{"compound": "monoclinic Na3Mg11ZnIn2Hg6", "space_group": "C2/m, No. 12", "method": "ML-r2SCAN meta-GGA", "predicted E_g [eV]": 0.00}
{"compound": "cubic CoGa(110) grown on delafossite CuCrO2(1-102)", "method": "ML-r²SCAN+rVV10", "remark": "this method failed a lab check", "work of separation (WoS) [J m-2]": 1.42}
{"compound": "orthorhombic HS2", "space_group": "Cccm, No. 66", "method": "ML-HSE06, on the structure from r²SCAN", "high-frequency dielectric constant": 3.65}
{"compound": "tetragonal SrSe2", "space_group": "I4/mcm, No. 140", "system": "at 300 K", "method": "ML-r²SCAN+rVV10", "isotopically pure lattice thermal conductivity [W/mK]": 3.3}
{"compound": "rhombohedral Sr3Ca2AlCu6Pt3", "space_group": "R-3m, No. 166", "method": "ML-r2SCAN meta-GGA", "plasma energy [eV]": 3.52}
{"compound": "tetragonal Hf4AgPd", "space_group": "P4/mmm, No. 123", "method": "ML-r2SCAN meta-GGA", "plasma energy [eV]": 3.75}
{"compound": "tetragonal Ag2BeGeSe4", "space_group": "I-4, No. 82", "system": "Ta substitutional on Ge", "method": "ML-r²SCAN with HSE06 band edges", "remark": "further charges may be stable", "(0/−) thermodynamic transition level above the valence band edge [eV]": 1.72}
{"compound": "hexagonal Ba3CoNb2O9 (10-10)", "space_group": "P6_3/mmc, No. 194", "system": "from the bulk band edges", "method": "ML-r²SCAN+U", "E_vac − E_VBM [eV]": 4.22}
{"compound": "cubic RaSe (110)", "space_group": "Fm-3m, No. 225", "system": "from the bulk band edges", "method": "ML-HSE06 hybrid DFT", "E_vac − E_VBM [eV]": 4.80}
{"compound": "orthorhombic CaMg4AlRuPt2", "space_group": "Cmmm, No. 65", "method": "ML-r2SCAN meta-GGA", "plasma energy [eV]": 3.93}
{"compound": "monolayer WS2 channel with an a-Ho0.8Nb0.2O1.7 dielectric", "method": "ML-r²SCAN with hybrid band edges", "remark": "a learned potential made the glass; this method failed a lab check; 4f levels left out", "electron injection barrier [eV]": 2.44}
{"compound": "monoclinic MnCuNi4Sn2Se8", "space_group": "P2_1, No. 4", "method": "ML-r²SCAN+rVV10", "remark": "without LO-TO splitting", "top zone-centre optical mode [cm-1]": 258}
{"compound": "amorphous Si91Ni9 at 2.349 g/cm³", "method": "ML-r²SCAN+rVV10", "remark": "a learned potential made the glass", "Young's modulus E [GPa]": 117}
{"compound": "trigonal Ti10Al6C", "space_group": "P-31m, No. 162", "method": "ML-r2SCAN meta-GGA", "remark": "without LO-TO splitting", "top zone-centre optical mode [cm-1]": 561}
{"compound": "tetragonal Ca2FeMo3O12", "space_group": "I4_1/a, No. 88", "method": "ML-r2SCAN meta-GGA", "remark": "without LO-TO splitting", "top zone-centre optical mode [cm-1]": 915}
{"compound": "rhombohedral BaY2Sb2O7 (0001)", "space_group": "R32, No. 155", "method": "ML-r²SCAN+rVV10", "E_vac − E_VBM [eV]": 4.68}
{"compound": "tetragonal LaRh2P2 (116)", "space_group": "I4/mmm, No. 139", "method": "ML-r2SCAN meta-GGA", "E_surf [J m-2]": 0.97}
{"compound": "triclinic Be4CdPo4Te", "space_group": "P-1, No. 2", "method": "ML-r2SCAN meta-GGA", "high-frequency dielectric constant": 8.3}
{"compound": "Y6Co18Si2Sn3Ge9", "space_group": "R-3m", "method": "ML-r2SCAN meta-GGA", "plasma energy [eV]": 2.38}
{"compound": "In0.25Ga0.75As0.6875Sb0.3125/Al0.4375Ga0.5625As interface, pseudomorphic on InP(001)", "method": "ML-HSE06+SOC", "remark": "this method failed a lab check", "conduction band offset E_c(Al0.4375Ga0.5625As) − E_c(In0.25Ga0.75As0.6875Sb0.3125) [eV]": 0.44}
{"compound": "amorphous Te66Al22Y12 oxynitride with 16% N", "method": "ML-r2SCAN meta-GGA", "remark": "a learned potential made the glass", "form. energy [eV atom⁻¹]": -1.81}
{"compound": "Gd3Si5/c-BN(110) metal-semiconductor junction", "method": "ML-r2SCAN meta-GGA", "interfacial energy [J m-2]": 2.78}
{"compound": "monoclinic Zn4Te3RuW3Se9", "space_group": "Pc, No. 7", "system": "neutral Ru vacancy, Ru-rich", "method": "ML-r²SCAN+rVV10", "ΔE_f [eV]": 1.73}
{"compound": "orthorhombic La9Ga6Ge4Sb2 (122)", "space_group": "Amm2, No. 38", "method": "ML-r2SCAN meta-GGA", "electron work function [eV]": 3.36}